README: all listed values are machine-learned estimates of what the stated method would give and should not be cited as calculations or measurements. Some random noise has been added.

Within ML-HSE06, the complex binding energy (sum of the two neutral formation energies minus that of the neutral pair) for the nearest-neighbour configuration of Na at an interstitial site and an interstitial vanadium atom in germanium comes to about 1.2 eV.
[ML-HSE06] The interstitial trapping energy (energy before capture minus energy after, neutral charge states throughout) for the vacancy-dopant cluster In3V in silicon after capturing the S_i defect is about 4.7 eV.
Going by ML-HSE06, the interstitial detachment energy (cost of moving the added interstitial far from the cluster, all species neutral) for the defect in Ge made by adding a single Nb interstitial to a cluster of two Se substituted next to a vacancy should be 2.06 eV.
Density functional theory with ML-HSE06 puts the trap binding energy (last interstitial only, all species neutral, positive if trapped) for the Na interstitial attached to a vacancy decorated with two Te on adjacent substitutional sites in Ge (Fd-3m) at about 1.5 eV.
For a system consisting of Sr on the Si sublattice next to substitutional Mg on the Ge site in SiGe, ordered as zinc blende (the real alloy is random), the ML-HSE06 defect binding energy (pair and separate parts all uncharged, positive means bound) is about 2.5 eV.
Using ML-HSE06, we find that the total cluster binding energy for the vacancy-dopant cluster SZnV in Si (Fd-3m) (remark: all defects neutral) is about 4.7 eV.
[ML-HSE06] The binding energy (neutral pair relative to its separate neutral parts, positive if bound) for an interstitial Cu atom and B on a host lattice site in adjacent positions in the Ge (Fd-3m) lattice is 0.87 eV.
With the ML-HSE06 functional, the interstitial detachment energy (cost of moving the added interstitial far from the cluster, all species neutral) for the As2V complex in Ge with the Co_i defect attached works out to 3.4 eV.
In the case of a vacancy whose nearest neighbours include two Al and one In in Si (Fd-3m), the total complex binding energy (summed formation energies of the neutral constituents minus that of the neutral cluster) from ML-HSE06 is 3.93 eV.
We consider a complex of one vacancy and two Sb and two C on adjoining lattice sites in Ge, for which the ML-HSE06 total association energy (energy released when the vacancy and all dopants come together, all species neutral) is 3.8 eV.
For a system consisting of the Cd-on-Si substitution and a single Li atom replacing Si on neighbouring sites in silicon, the ML-HSE06 neutral-pair binding energy is about 1.7 eV.
For substitutional Se on the Si site adjacent to the Zr_Si substitutional defect in silicon, we find the ML-HSE06 pair dissociation energy (energy needed to split the neutral pair into isolated neutral defects) to be 1.48 eV.
Note on the nearest-neighbour pair of one Al atom in place of a host Ge atom and Li on the Ge sublattice in SiGe (F-43m): complex binding energy (sum of the two neutral formation energies minus that of the neutral pair) with ML-HSE06 is 0.6 eV.
For reference, the ML-HSE06 neutral-pair binding energy for germanium containing the Ta interstitial and a single Ni interstitial as nearest neighbours is about 1.1 eV.
The ML-HSE06 value of the pairwise binding energy for substitutional Ga and Ti occupying one Si site in adjacent positions in the silicon lattice (remark: all defects neutral) is 0.35 eV.
